According to ML-DFT-r2SCAN, PdZr3Zn4 in R-3m has an elastic shear modulus of 33.6 GPa. At the ML-DFT-r2SCAN level, the (112) surface of La6Fe5 in Pnnm shows a work function of 2.67 eV. According to an ML model of a dielectric-dependent hybrid + spin-orbit coupling, the Ba0.5Sr0.5HfO3–Ca0.5Pb0.5Sn0.75Ge0.25O3 heterointerface on a (001) PbSnO3 substrate (remark: this method failed a lab check) has an Ev(Ba0.5Sr0.5HfO3) - Ev(Ca0.5Pb0.5Sn0.75Ge0.25O3) of -1.08 eV. According to ML-DFT-r2SCAN, Co4La3Sc in Pmmm has a heat of formation of 0.03 eV atom⁻¹. At the ML-DFT-r2SCAN level, SnTi6N4 in Cmcm shows a plasma energy of 2.92 eV. According to ML-DFT-r2SCAN, Au3Y2La in P21/m has a heat of formation of -0.90 eV atom⁻¹. According to ML-DFT-r2SCAN, a dilute Cr solute in Hf (hafnium) in P63/mmc has an impurity solution energy relative to its pure element of 0.82 eV. At the ML-DFT-r2SCAN level, BeCu2GeS4 in I-42m shows a heat of formation of -0.59 eV atom⁻¹. At the ML-r²SCAN+rVV10 with HSE06 band edges level, the PbS(100) (Fm-3m)/ZrO2(110) (Fm-3m) interface shows an Ev(PbS) - Ev(ZrO2) of 2.63 eV. At the ML-DD-RSH-CAM level, Pb at the Bi position (Pb_Bi) in GaBiTeO6 in P312 (remark: further charges may be stable) shows a trap level Et − Ev (0/1-) of 1.31 eV. At the ML-DFT-r2SCAN level, amorphous La67As28Ti5 oxide (remark: a learned potential made the glass) shows a predicted Eg including tail states of 3.83 eV. At the ML-HSE06 + spin-orbit coupling level, the In0.5625Ga0.4375As0.875P0.125–In0.5625Al0.4375As heterointerface on a (001) InP substrate (remark: this method failed a lab check) shows an Ev(In0.5625Ga0.4375As0.875P0.125) - Ev(In0.5625Al0.4375As) of 0.19 eV. According to ML-DFT-r2SCAN, InZn5Ba12 in Immm has a plasma energy of 1.43 eV. According to ML-DFT-HSE06, Ni2OF5 in P1 has a high-frequency dielectric constant ε∞ of 3.02. At the ML-DFT-r2SCAN level, RuTaHoN4 in I-43m shows an electron-phonon resistivity at 300 K of 135 uOhm cm. At the ML-r²SCAN with HSE06's shift level, amorphous Ti85Nb8Ge7 oxide (remark: a learned potential made the glass; this method failed a lab check) shows a predicted E_Tauc of 4.04 eV. At the ML-HSE06, on the structure from r²SCAN level, Sb3Au6Se2S4 in P-1 shows an electronic contribution to the relative permittivity at the HSE06 level of 9.9. At the ML-r²SCAN with HSE06's shift level, a-Sn14.1Al14.1B8.9O62.8 (remark: a learned potential made the glass; this method failed a lab check) shows a predicted E_Tauc of 3.52 eV. At the ML model of a learned potential level, amorphous silicon-sulfur (12 at.% Si and 88 at.% S) shows a ρ of 1.86 g/cm^3. At the ML-DFT-HSE06 level, Na8LiC3N15 in R3m shows a predicted bandgap of 4.23 eV. According to ML-DFT-r2SCAN, TaTiBi3O9 in P1 has a low-frequency dielectric constant of 65.0. According to ML-DFT-r2SCAN, BiPO6FI in P21/c has an electronic dielectric permittivity εel (r2SCAN meta-GGA) of 3.80. According to ML-r²SCAN+rVV10, Al2CaBa2P4 in P-1 has a predicted bandgap of 0.94 eV. According to an ML model of the study of a defect (r²SCAN+rVV10, against HSE06's band edges), Li in an interstitial position (Li_i) in ZnCd2Hg2Se5 in I-4m2 (remark: further charges may be stable) has an E_f(defect) at EF = (EV + EC)/2 for the most favorable chemical potentials of 0.02 eV. According to ML-DFT-r2SCAN, a-Si19.7Sr11.5Ti9.8O36N23 (remark: a learned potential made the glass) has a formation energy per atom (ΔEf) of -2.35 eV atom⁻¹. According to ML-r²SCAN+rVV10, Mn7Ti2Mg21Te29Se6 in I-42m has a mh* of 4.3 m₀. At the ML-DFT-r2SCAN level, a (103)-oriented Pd2Ti2Pr surface in I4/mmm shows a work function of 3.54 eV. According to ML-DFT-r2SCAN, a neutral Ca vacancy in Ca2PtAs2 in C2/m (Ca-rich) has a ΔEf of 3.55 eV. At the ML-DFT-HSE06 level, Bi2AgCsS4 in P-3m1 shows a predicted bandgap of 1.47 eV. At the ML-r²SCAN+rVV10 with HSE06 band edges level, an Ag self-interstitial (Ag_i) in Ag2WS4 (silver tungsten sulfide) in I-42m (growth conditions giving the lowest defect formation energy) (remark: further charges may be stable) shows a formation energy with the Fermi level at midgap of 0.76 eV. At the ML-DFT-r2SCAN level, amorphous cobalt-boron-tellurium (68 at.% Co, 15 at.% B and 17 at.% Te) (remark: a learned potential made the glass) shows a ρ of 7.98 g/cm^3. At the ML-DFT-r2SCAN level, Au2PdPt3 in Pmmm shows a predicted bandgap of 0.00 eV.